Surrogate-model predictions

Compound & Case & Method & Binding energy (positive if they attract) (Sc_Al(0) + Ta_Al(0) → Sc_Al–Ta_Al(0)) [eV] \\
\hline
wurtzite AlN & complex of Sc in place of one Al atom and Ta substituting for Al & ML-HSE06 & 0.42 \\